crystal, functional, interfacial energy per unit area (γ_int) [J m⁻²]
CuGa₂/AlGaN₂(0001̄), ML-r2SCAN, 1.25
Hf₂Si/ZnTe(001), ML-r2SCAN, 0.78
VPd₂/CdZnTe₂(110), ML-r2SCAN, 0.60
LaPt₅/diamond(110), ML-r2SCAN, 4.37
YZn/Ge(110), ML-r2SCAN, -1.15
Ta₂Co/SiGe(001), ML-r2SCAN, 0.46
NbRh₃/InAlP₂(110), ML-r2SCAN, 0.20
NbC/AlGaSb₂(110), ML-r2SCAN, 1.03
HfGe₂/CdS(101̄0), ML-r2SCAN, -0.49
K/GaN(0001̄), ML-r2SCAN, 1.70
ScPt/AlSb(001), ML-r2SCAN, 0.43
ScIr on AlGaN2(0001), ML-r2SCAN, 1.21
NiSi/3C-SiC(001), ML-r2SCAN, 1.96
HfNi₂Ga/GaN(101̄0), ML-r2SCAN, 0.73
Y/AlN(101̄0), ML-r2SCAN, 0.43
"ScB₂/Si(111), with Al segregated at the interface", ML-r2SCAN, 1.10